Values estimated by a neural network for materials that may not exist

At the ML-r²SCAN level, a neutral N vacancy in Ca2ScN2 in C2/m (N-rich) shows a defect formation energy of 3.82 eV.

At the ML-r²SCAN level, the point defect v_Te^0 in HfPo2Te3 in R3m (Te-rich limit) shows a defect formation energy of 1.75 eV.

At the ML-r²SCAN level, the point defect v_O^0 in Gd3BiO4I4 in Amm2 (O-rich limit) shows a defect formation energy of 5.23 eV.

At the ML-r²SCAN level, the point defect v_O^0 in KAcCuO3 (potassium actinium copper oxide) in C2/m (O-rich limit) shows a defect formation energy of 2.75 eV.

At the ML-r2SCAN+rVV10 level, the point defect v_Sc^0 in Sr2ScIn3AgSe7 in I-42m (Sc-rich limit) shows a defect formation energy of 3.26 eV.

At the ML-r²SCAN level, a neutral Zr vacancy in PuZrTa2Se7 in P3 (Zr-rich) shows a defect formation energy of 4.13 eV.

At the ML-r²SCAN level, a neutral N vacancy in MgNb2N3 in P6322 (N-rich) shows a defect formation energy of 3.52 eV.

According to ML-r2SCAN+rVV10, the point defect v_Sn^0 in CdAl3SnAs5 (cadmium aluminum tin arsenide) in P2_1 (Sn-rich limit) has a defect formation energy of 3.07 eV.

At the ML-r²SCAN level, a neutral Ti vacancy in Ba3Ti2O7 in I4/mmm (Ti-rich) shows a defect formation energy of 13.93 eV.

According to ML-r²SCAN, the point defect v_Os^0 in Ta-Os-Ir compound TaOsIr in Imm2 (Os-rich limit) has a defect formation energy of 2.11 eV.

According to ML-r²SCAN, the point defect v_Co^0 in IrCoB (iridium cobalt boride) in Pnma (Co-rich limit) has a defect formation energy of 1.03 eV.

According to ML-r²SCAN, the point defect v_Se^0 in Pd3As2Se4 in Pbca (Se-rich limit) has a defect formation energy of 1.89 eV.